Learned estimates of DFT results for materials that may not exist (not simulated directly):

crystal & symmetry & case & method & remark & result \\
\hline
TiO$_2$(100) (P4$_2$/mnm) covered by tetragonal Sr$_3$Ti$_2$O$_7$(001) & - & - & ML-r²SCAN+rVV10 & this method failed a lab check & W$_{sep}$ 0.46 J/m² \\
I-42m Cu2CdGeSe4(001) on Fd-3m Si(111) & - & - & ML-r²SCAN+rVV10 & this method failed a lab check & W$_{sep}$ 1.44 J/m² \\
Zn$_3$Li$_3$As$_2$PO$_{12}$ & C2/c & - & ML-HSE06 with spin-orbit coupling where it matters, averaged at 300 K, over all directions & - & ⟨m$_h$*⟩ (HSE06) 3.9 mₑ \\
DyNaSe$_2$ & R-3m & Mn$_{\mathrm{Dy}}$ & ML-DD-RSH-CAM & further charges may be stable; 4f levels left out & donor level (+1/0) above E$_v$ 0.21 eV \\
β-In$_{0.5}$Al$_{1.5}$O$_3$/β-Ga$_{0.75}$Al$_{1.25}$O$_3$ interface, pseudomorphic on β-Al$_{1.25}$In$_{0.5}$Ga$_{0.25}$O$_3$(001) & - & - & an ML model of a dielectric-dependent hybrid + SOC & this method failed a lab check & conduction band lineup (β-Al$_{1.25}$Ga$_{0.75}$O$_3$ measured from β-Al$_{1.5}$In$_{0.5}$O$_3$) 0.25 eV \\
non-crystalline As$_{0.11}$Sb$_{0.53}$Te$_{0.11}$S$_{0.25}$ & - & - & ML-r²SCAN+rVV10 & a learned potential made the glass & elastic modulus 25.8 GPa \\
non-crystalline Ge$_{0.05}$Si$_{0.17}$Te$_{0.47}$S$_{0.31}$ & - & - & ML-r²SCAN & a learned potential made the glass & static dielectric constant ε$_0$ 13.3 \\
orthorhombic In$_4$Se$_3$(010) on a tetragonal PrOBr(001) substrate & - & - & ML-r²SCAN+rVV10 with HSE06 band edges & 4f levels left out & valence band lineup (In$_4$Se$_3$ measured from PrOBr) 2.96 eV \\
PtMg & P6$_3$/mmc & - & ML-r²SCAN & - & Drude plasma energy ħΩ_p 6.41 eV \\
BiSnMn$_3$ & Pnma & (0 1 1) surface plane & ML-r²SCAN & - & ΔE$_{ads}$(OOH) at the r²SCAN level 2.72 eV \\
CaV2O6 & Pnma & - & ML-GW (G₀W₀@r²SCAN) & - & predicted band gap E$_g$ 4.60 eV \\
V$_4$CaO$_6$ & C2/c & - & ML-HSE & - & high-frequency dielectric constant 7.73 \\
Ga$_{26}$WAs$_{27}$ & F-43m & As_W + W_As antisite pair, charge: 0 & ML-r²SCAN & - & energy required to interchange two atoms on nearby lattice sites 2.00 eV \\
Mg3U2TlBi4S12 & R3 & (10-11) surface & ML-r²SCAN+rVV10 & - & VBM depth below vacuum 4.68 eV \\
Y3Ta2C4 & C2/m & - & ML-r²SCAN & - & modulus of rigidity (G) 100 GPa \\
C & P6$_3$/mmc & dilute I$_{\mathrm{C}}$ & ML-r²SCAN+rVV10 & - & ΔH$_{sol}$ (elemental solute reference) 6.21 eV \\